Estimates for ideal, clean interfaces

When orthorhombic Pd$_3$Te$_2$(010) on a cubic MnS(100) substrate is calculated with ML-r²SCAN+rVV10 (remark: this method failed a lab check: work of separation), the work of separation per unit area is 1 J/m².